{"formula": "GaInCu2O4", "sg": "P-3m1, no. 164", "case": "substitutional Y on the Ga site", "xc": "ML-r2SCAN with HSE06 band edges", "remark": "further charges may be stable", "(0/+) defect level above the top of the valence band [eV]": 0.12}
{"formula": "a-SiAlON (36.3 at.% Si, 1.1 at.% Al, 39.4 at.% O and 23.2 at.% N)", "xc": "ML-r2SCAN", "remark": "a learned potential made the glass", "energy of formation [eV atom⁻¹]": -2.12}
{"formula": "amorphous Mn40Fe34P26", "xc": "ML-r2SCAN", "remark": "a learned potential made the glass; the modulus is about 15% above a fully relaxed glass's", "Young's modulus [GPa]": 134}
{"formula": "amorphous silicon tantalum zinc oxide (Ta/(Si+Ta+Zn) = 0.32, Zn/(Si+Ta+Zn) = 0.11)", "xc": "ML-r2SCAN+rVV10", "remark": "a learned potential made the glass", "ρ [g/cm³]": 4.32}
{"formula": "C17H22N2O2", "sg": "P1, no. 1", "case": "(10-1) surface", "xc": "ML-r2SCAN+rVV10", "ionisation energy [eV]": 5.10}
{"formula": "HfZn2O4", "sg": "Pc, no. 7", "case": "F interstitial, in the growth limit that most favours this defect", "xc": "ML-r2SCAN with HSE06 band edges", "remark": "further charges may be stable", "formation energy (EF = Eg/2) [eV]": 1.45}
{"formula": "Ba2HoReO6", "sg": "Fm-3m", "xc": "ML-r2SCAN", "E_form [eV atom⁻¹]": -2.94}
{"formula": "WMnBaO6", "sg": "P312, no. 149", "case": "(11-22) surface", "xc": "ML-r2SCAN+U+rVV10", "E_surf [J m-2]": 0.96}